Estimated by a model fitted to DFT

Compound, Method, Remark, Work of separation (WoS) [J/m2]
F-43m GaAs(110) on R-3m NaInSe2(10-14), ML-predicted r2SCAN+rVV10, -, 0.5
C2/c BiVO4 (010) covered by Fm-3m CaTe (100), ML-predicted r2SCAN+rVV10, -, 0.64
C2/c Ta2O5 (110) covered by Fd-3m Si (100), ML-predicted r2SCAN+rVV10, -, 1.34
Fd-3m CoCr2O4 (111) covered by Pm-3m LaB6 (111), ML-predicted r2SCAN+rVV10, this method failed a lab check: work of separation, 1.49
P6422 TaSi2(0001) on Pm-3m SrMg(100), ML-predicted r2SCAN+rVV10, -, 2.04
P-3m1 BaMg2Bi2 (0001) covered by P-3m1 CaZn2As2 (0001), ML-predicted r2SCAN+rVV10, -, 0.94
P2_13 CoSi (111) covered by P6/mmm MgB2 (10-10), ML-predicted r2SCAN+rVV10, -, 4.08
Pna2_1 BiInO3 (110) covered by I-42m Cu2ZnSiTe4 (001), ML-predicted r2SCAN+rVV10, -, 0.67
I41/amd Sn(100) on C2/m NbTe2(20-1), ML-predicted r2SCAN+rVV10, -, 0.52
R-3m LiPb(11-20) on P42/mnm V8N(100), ML-predicted r2SCAN+rVV10, -, 2.43
Fm-3m Pt (111) covered by P4/mmm TiAl (101), ML-predicted r2SCAN+rVV10, -, 5.94
Fm-3m Cu (100) covered by P-3m1 Sb2Te (0001), ML-predicted r2SCAN+rVV10, -, 1.38
F-43m InSb (111)B covered by Fd-3m ZrMo2 (111), ML-predicted r2SCAN+rVV10, this method failed a lab check: work of separation, 3.27
P4/nmm BaHBr(001) on Pnma Sr3GeO(010), ML-predicted r2SCAN+rVV10, -, 0.37
Cmc2_1 Bi2GeO5 (100) covered by I-4 ZnAl2Se4 (001), ML-predicted r2SCAN+rVV10, -, 1.41
Pm-3m UO3 (110) covered by Pm-3m Pd3Sn (110), ML-predicted r2SCAN+rVV10, this method failed a lab check: work of separation, 1.1